{"formula": "β-(Al₀.₂₅Ga₀.₇₅)₂O₃/β-Al₀.₇₅In₀.₂₅GaO₃ heterojunction, strained to β-Al₁.₅In₀.₅O₃ (010)", "xc": "an ML model of a dielectric-dependent hybrid+SOC", "remark": "this method failed a lab check", "valence band offset (β-Al₀.₅Ga₁.₅O₃ relative to β-Al₀.₇₅In₀.₂₅GaO₃) [eV]": 0.06}
{"formula": "Pt(111)/LaAlO₃(10−10) interface", "xc": "ML-r²SCAN+rVV10 with HSE06 band edges", "electron barrier height [eV]": 2.81}